Machine-learning estimates, not calculations

Calculations on trigonal CaMg2Bi2(0001) deposited on half-Heusler LiZnP(110) with estimated r2SCAN+rVV10 yield a work of separation of 0.94 J/m². Calculations on orthorhombic Mo2C(101) deposited on hexagonal TiB2(10-12) with estimated r2SCAN+rVV10 yield a work of separation of 4.72 J/m². With estimated r2SCAN+rVV10, we obtain for cubic LaMg2(111) deposited on orthorhombic LaGaO3(110) (remark: this method failed a lab check: work of separation) a work of separation of 2.03 J/m². Calculations on orthorhombic ScAlN2(100) [wurtzite (11-20)] deposited on palmierite-type Ba3V2O8(0001) with estimated r2SCAN+rVV10 yield a work of separation of 0.97 J/m². Calculations on hexagonal Dy(0001) deposited on tetragonal TaMoN(001) with estimated r2SCAN+rVV10 yield a work of separation of 2.63 J/m². With estimated r2SCAN+rVV10, we obtain for TiO2(101) (I41/amd) deposited on orthorhombic Sr2Si(100) a work of separation of 1.43 J/m². With estimated r2SCAN+rVV10, we obtain for cubic YPt3(100) deposited on γ′-Cu3Al(021) a work of separation of 3.76 J/m². Calculations on P63/mmc NiSb(10-10) on Fm-3m Li2Te(110) with estimated r2SCAN+rVV10 (remark: this method failed a lab check: work of separation) yield a work of separation of 0.41 J/m². With estimated r2SCAN+rVV10, we obtain for wurtz-stannite Cu2MgSiS4(010) deposited on orthorhombic YCuS2(100) a work of separation of 0.69 J/m². With estimated r2SCAN+rVV10, we obtain for tetragonal YSi2(001) deposited on tetragonal BiOBr(001) (remark: this method failed a lab check: work of separation) a work of separation of 0.45 J/m². Calculations on P-3m1 Ta2C(10-10) on Pm-3m NbO(100) with estimated r2SCAN+rVV10 yield a work of separation of 5.2 J/m². With estimated r2SCAN+rVV10, we obtain for antifluorite Rh2P(110) deposited on hexagonal WN(10-10) a work of separation of 1.77 J/m². Calculations on F-43m GaP(110) on Pnma GdGaO3(100) with estimated r2SCAN+rVV10 yield a work of separation of 1.59 J/m². Calculations on cubic HfW2(100) deposited on tetragonal MgAs4(100) with estimated r2SCAN+rVV10 (remark: this method failed a lab check: work of separation) yield a work of separation of 3.71 J/m². Calculations on Pm-3m LaAlO3(110) on Pna21 ZnSiN2(010) with estimated r2SCAN+rVV10 yield a work of separation of 2.05 J/m². Calculations on rhombohedral GaF3(01-12) deposited on rhombohedral MgTiO3(01-12) with estimated r2SCAN+rVV10 yield a work of separation of 1.7 J/m². Calculations on Sr(001) bonded to Sn-terminated 211 MAX-type Ti2SnC(0001) with estimated r2SCAN+rVV10 (remark: this method has passed no lab check, and failed one on pairs that react) yield a work of separation of 1.83 J/m². Calculations on cubic YMg(100) deposited on orthorhombic Cu2GeTe3(101) with estimated r2SCAN+rVV10 yield a work of separation of 2.83 J/m². Calculations on cubic AuZn(111) deposited on trigonal PtSe2(0001) with estimated r2SCAN+rVV10 yield a work of separation of 0.95 J/m². Calculations on cubic LaPt2(100) deposited on tetragonal TiH2(101) with estimated r2SCAN+rVV10 yield a work of separation of 2.17 J/m². Calculations on I41/a CaZnF4(112) on P-6m2 GaSe(0001) with estimated r2SCAN+rVV10 yield a work of separation of 0.34 J/m². With estimated r2SCAN+rVV10, we obtain for Co(0001) bonded to wurtzite-type GaN(10−10) (remark: this method failed its lab check) a work of separation of 2.42 J/m². With estimated r2SCAN+rVV10, we obtain for hexagonal YCu5(11-21) deposited on hexagonal TiB2(10-11) a work of separation of 3.47 J/m². With estimated r2SCAN+rVV10, we obtain for Fm-3m Pt(110) on Fm-3m Li2O(111) (remark: this method failed a lab check: work of separation) a work of separation of 1.47 J/m². With estimated r2SCAN+rVV10, we obtain for cubic ZrRh3(100) deposited on cubic ZnSe(100) (remark: this method failed a lab check: work of separation) a work of separation of 2.5 J/m². Calculations on cubic Si(111) deposited on zircon-type HfSiO4(101) with estimated r2SCAN+rVV10 yield a work of separation of 1.08 J/m². Calculations on Imm2 Cu2GeTe3(010) on I41/amd Mo2N(001) with estimated r2SCAN+rVV10 yield a work of separation of 1.78 J/m². Calculations on L12 HfIr3(111) deposited on cubic LaRu2(111) with estimated r2SCAN+rVV10 yield a work of separation of 3.98 J/m². With estimated r2SCAN+rVV10, we obtain for C2/m Nb2Se(001) on P4/mmm K2PtCl4(001) (remark: this method failed a lab check: work of separation) a work of separation of 0.58 J/m². With estimated r2SCAN+rVV10, we obtain for cubic ThN(110) deposited on orthorhombic Al4CO4(110) (remark: this method failed a lab check: work of separation) a work of separation of 1.45 J/m². With estimated r2SCAN+rVV10, we obtain for La(001) bonded to matlockite-type BiOCl(001) (remark: this method failed a lab check: a work of adhesion's change between two substrates) a work of separation of 1 J/m². Calculations on fcc Co(100) deposited on L12 VIr3(100) with estimated r2SCAN+rVV10 yield a work of separation of 5.38 J/m².